The ML-estimated lattice parameter a of Ba$_{2}$SiI$_{2}$O$_{3}$ (I4, no. 79), for what it's worth, is 0.871 nm.
LaNaRb$_{2}$Br$_{6}$ possesses an ML-estimated formation enthalpy per atom of -2.0 eV/atom.
By comparison, the ML-estimated highest zone-centre phonon frequency of Yb$_{2}$NCl$_{3}$ [C2/m, no. 12] is 493 cm^-1.
Furthermore, EuOF (europium oxyfluoride) exhibits an ML-estimated band gap of 4.02 eV.